# Predictions of a model fitted to DFT for materials that may not exist

When the (100) facet of InTeTl [P21/c] is calculated with ML-r2SCAN+rVV10, the specific surface energy is 0.31 J/m². When the (111) facet of CoZn [Fd-3m] is calculated with ML-r2SCAN, the specific surface energy is 1.59 J/m². When the (110) facet of GaPo3Sc [Cmc21] is calculated with ML-r2SCAN+rVV10, the specific surface energy is 0.33 J/m². When the (021) facet of BKO8P2Ra [Cc] is calculated with ML-r2SCAN+rVV10, the specific surface energy is 0.70 J/m². We ran ML-r2SCAN on the (0001) surface of Li3Cu3Ag [P-6m2] and found that its specific surface energy is 0.82 J/m². When the (10-10) surface of Hf6NiSb2 [P-62m] is calculated with ML-r2SCAN, the specific surface energy is 1.71 J/m². We ran ML-r2SCAN on the (010) facet of AlAsO4 (aluminum arsenate) [P2/c] and found that its specific surface energy is 1.18 J/m². We ran ML-r2SCAN+rVV10 on the (011) surface of RbPbInTe3 [Cmcm] and found that its specific surface energy is 0.32 J/m². We ran ML-r2SCAN on the (10-10) facet of DyGaHg [P63mc] and found that its specific surface energy is 1.41 J/m². We ran ML-r2SCAN on the (1-32) surface of Ag16Al15SbTe8S24 [P1] and found that its specific surface energy is 0.43 J/m². We ran ML-PBEsol on the (11-23) surface of Sm3WBi5 [P63/mcm] and found that its specific surface energy is 0.66 J/m². When the (120) facet of BaCl3Cu [P21/c] is calculated with ML-r2SCAN+rVV10, the specific surface energy is 0.36 J/m².